Surrogate-model predictions

cubic ZrMo2(110)/CsCl-type PrCd(110) interface; ML-estimated r2SCAN+rVV10; work of separation (WoS): 3.1 J/m^2
Fm-3m Ir(111) on Pm-3m VTc(111); ML-estimated r2SCAN+rVV10; work of separation (WoS): 5.6 J/m^2
NiAl(110) bonded to LiF(001) (rock salt structure); ML-estimated r2SCAN+rVV10 (remark: this method failed a lab check: a work of adhesion's change between two substrates); interfacial cleavage energy: 0.4 J/m^2
orthorhombic MoO3(100)/antifluorite Mg2Si(110) interface; ML-estimated r2SCAN+rVV10; work of separation (WoS): 2.1 J/m^2